# ML estimates for real and hypothetical materials (not calculations)

With ML-DFT-r2SCAN, we obtain for NaAg5In (space group I-4m2) a plasma frequency ω_p of 6.2 eV.
With ML-DFT-r2SCAN, we obtain for Cu3NiIrPd8Pt14 (space group C2/m) a plasma frequency ω_p of 3.8 eV.
With ML-DFT-r2SCAN, we obtain for Eu2Pt3Si5 (space group Ibam) a plasma frequency ω_p of 2.3 eV.
Calculations on Rh5Sn2Ge (space group Pbam) with ML-DFT-r2SCAN yield a plasma frequency ω_p of 2.4 eV.
With ML-DFT-r2SCAN, we obtain for Sr3Y3Si2Ag4 (space group P4/mmm) a plasma frequency ω_p of 2.9 eV.
With ML-DFT-r2SCAN, we obtain for Rh2LaSi4 (space group R-3m) a plasma frequency ω_p of 4.7 eV.
Calculations on ZrRuZn2 (space group Pmmn) with ML-DFT-r2SCAN yield a plasma frequency ω_p of 3.8 eV.
Calculations on BaYb6Cu24Sb2Pd (space group P4/nmm) with ML-DFT-r2SCAN yield a plasma frequency ω_p of 3.0 eV.
Calculations on Ca4Sc2Ti3PdN7 (space group P-1) with ML-DFT-r2SCAN yield a plasma frequency ω_p of 1.8 eV.
With ML-DFT-r2SCAN, we obtain for Zn12PdPt8Au3 (space group P4/mmm) a plasma frequency ω_p of 6.6 eV.
With ML-DFT-r2SCAN, we obtain for Y2Al4Fe2CuNi (space group P-4m2) a plasma frequency ω_p of 2.8 eV.
Calculations on ThNiHg (space group P31m) with ML-DFT-r2SCAN yield a plasma frequency ω_p of 3.3 eV.
With ML-DFT-r2SCAN, we obtain for HfPdAs (space group P-6m2) a plasma frequency ω_p of 4.2 eV.
Calculations on YMoGe3 (space group P63/mmc) with ML-DFT-r2SCAN yield a plasma frequency ω_p of 2.8 eV.
Calculations on MoNi2Pt2 (space group C2/m) with ML-DFT-r2SCAN yield a plasma frequency ω_p of 3.8 eV.
Calculations on BaMgCuSn2 (space group I-4m2) with ML-DFT-r2SCAN yield a plasma frequency ω_p of 3.9 eV.
With ML-DFT-r2SCAN, we obtain for Y6Mg23Ta15Te13 (space group P1) a plasma frequency ω_p of 1.6 eV.
Calculations on Hf6Zr4Bi3B5Ir2 (space group P63/mmc) with ML-DFT-r2SCAN yield a plasma frequency ω_p of 2.8 eV.
With ML-DFT-r2SCAN, we obtain for Zr2Ti15Fe2Si11C (space group I4/mmm) a plasma frequency ω_p of 1.9 eV.
With ML-DFT-r2SCAN, we obtain for Mg2ZnIn2 (space group Amm2) a plasma frequency ω_p of 8.0 eV.
With ML-DFT-r2SCAN, we obtain for Sr18Zn3Ga9Fe2 (space group P21) a plasma frequency ω_p of 1.1 eV.
With ML-DFT-r2SCAN, we obtain for Sc4Au5Zn (space group Cmmm) a plasma frequency ω_p of 4.5 eV.
With ML-DFT-r2SCAN, we obtain for AgNbCu2In4 (space group P4mm) a plasma frequency ω_p of 4.5 eV.
With ML-r2SCAN+rVV10, we obtain for La9AlIn2Se6 (space group Pm) a plasma frequency ω_p of 2.1 eV.